Zr3Nb6Pu8 (space group F-43m); ML-DFT-r2SCAN; B0: 83 GPa